Estimated by a model fitted to DFT

ML-r2SCAN+rVV10 run on 3C-Ag(111) with a cubic Laves phase MgCu₂(111) overlayer finished: W_sep = 2.62 J/m2
ML-r2SCAN+rVV10 run on R-3m KLaO2(0001) on Pnma GeSe(100) finished: W_sep = 0.23 J/m2
ML-r2SCAN+rVV10 run on Pmn21 WTe2(001) on Fm-3m AcH2(111) finished: W_sep = 1.02 J/m2
ML-r2SCAN+rVV10 run on Pd(001)–NbC(110) interface (remark: this method has passed no lab check, and failed one on pairs that react) finished: W_sep = 4.11 J/m2
ML-r2SCAN+rVV10 run on face-centered cubic Pd(100) with a tetragonal TaP(103) overlayer finished: W_sep = 3.82 J/m2
ML-r2SCAN+rVV10 run on trigonal La₂O₂S(0001) with a cubic CoAl(110) overlayer (remark: this method failed a lab check: work of separation) finished: W_sep = 1.03 J/m2
ML-r2SCAN+rVV10 run on monoclinic AlGa₃N₄(010) [wurtzite (11-20)] with an orthorhombic IrGe(001) overlayer (remark: this method failed a lab check: work of separation) finished: W_sep = 2.23 J/m2
ML-r2SCAN+rVV10 run on Ir(111) on Ti-ended CaTiO3(010) (orthorhombic perovskite structure) (remark: this method failed a lab check: a work of adhesion's change between two substrates) finished: W_sep = 1.49 J/m2